Estimates, from a fitted model

Table. ML-estimated Young's modulus [GPa].
Ni4 Sb12 Sr1: 110
Hf6 Ni1: 110
Cd3Pb6TeO17: 110
Al1 Co1 Gd1: 110
P-3m1 Co2O3: 260
Ti$_{0.2772}$Co$_{0.0028}$Ta$_{0.69}$V$_{0.03}$C: 510
Al2(CoGe)3: 190
hexagonal Ag1 Ge1 Y1 (P$\bar{6}$2m, hexagonal): 140
O7 Sr5: 110
Si2 Ti3 Zn1: 230
C5 Nb1 Ni1 Ta1 Ti1 Zr1: 380
thallic arsenate: 74
Al1 C5 Cr1 Hf1 Nb1 Ni1: 300
Au126 Mn13: 80
cubic C5 Hf1 Nb1 Pr1 Ti1 W1 (Fm$\bar{3}$m, cubic): 360
Zr2Ti3B2C3: 370
Al3 N1 O4 Ti2: 270
Nb$_{0.9}$Ta$_{0.1}$C$_{0.88}$: 450
Bi1 Gd1 S3: 70
Ba1 Cu3 O12 Ti4: 240
Ba$_{0.92}$Ni$_4$Sb$_{9.8}$Sn$_{2.2}$: 110
Fe$_5$Si$_{0.94}$Ge$_{0.06}$B$_2$: 270
Mg1 Zn1: 77
Cu1 In1 O1 S1: 90
Ge5 Pd6: 130
hafnium pyroarsenate: 110
Ba1 In10 Rh2: 76
AlAg3F6: 49
P42/mnm Mn0.56Ir0.44N2: 260
Eu$_4$Ta$_{0.34}$Ti$_{4.66}$Al: 59
Hf$_{0.68}$Zr$_{0.32}$B$_2$: 536
Al1 Cr1 Pd2: 140